Surrogate-model predictions

rhombohedral TlBiTe2 (10-14) covered by bcc V (110) by ML-r²SCAN+rVV10 (remark: this method failed a lab check: work of separation) -> work of separation W_sep 2.5 J m-2
P6/mmm YB2(10-11) on P21/m TaSe3(10-2) by ML-r²SCAN+rVV10 -> work of separation W_sep 1.64 J m-2
rhombohedral Ti5Al2C3 (0001) covered by cubic HfW2 (110) by ML-r²SCAN+rVV10 -> work of separation W_sep 4.53 J m-2
orthorhombic Ta5B6 (010) covered by tetragonal Ta2B (101) by ML-r²SCAN+rVV10 -> work of separation W_sep 5.34 J m-2
hexagonal Be (0001) covered by hexagonal La (0001) by ML-r²SCAN+rVV10 -> work of separation W_sep 2.79 J m-2
tetragonal TiAl (101) covered by hexagonal MnAs (10-10) by ML-r²SCAN+rVV10 -> work of separation W_sep 2.29 J m-2
PuBr3-type DyCl3 (010) covered by tetragonal FeGa3 (111) by ML-r²SCAN+rVV10 -> work of separation W_sep 0.57 J m-2
hexagonal Ru (10-11) covered by rhombohedral Pt2Te3 (0001) by ML-r²SCAN+rVV10 -> work of separation W_sep 2.16 J m-2